Surrogate-model predictions

Formula	Case	Functional	Remark	Result
wurtzite GaN	Y-on-Ga substitution and the Cr_i defect side by side	surrogate HSE06	shallow levels aren't counted	E_C − ε(+2/+1) 1.5 eV
wurtzite ZnO	chlorine in place of one oxygen atom paired with titanium substituting for zinc	ML-HSE06	-	binding energy (positive if they attract) (Cl_O(+1) + Ti_Zn(+2) → Cl_O–Ti_Zn(+3)) -1.26 eV